{"formula": "Ni2Pd5Cu4Au", "sg": "P4/mmm, #123", "xc": "ML-r2SCAN", "lead of parallel spins over the best other order [meV per magnetic atom]": 0}
{"formula": "Al2O3(01-12) (R-3c) with a LiBr(110) (Fm-3m) overlayer", "xc": "ML-r²SCAN+rVV10", "interface dipole [eV]": 0.40}